Surrogate-model predictions

{"formula": "GaN", "case": "Crᵢ–C_Ga complex", "xc": "surrogate DFT-HSE06", "remark": "shallow levels aren't counted", "(+4/+3) thermodynamic transition level above the valence band edge [eV]": 0.13}